Neural-network predictions for real and hypothetical materials (not calculations).

1. BaCu(AsO4)F (P212121): ML-r2SCAN+U bulk modulus 76 GPa
2. AuPd<sub>6</sub>Al (P4/mmm, #123): ML-r²SCAN bulk modulus 179 GPa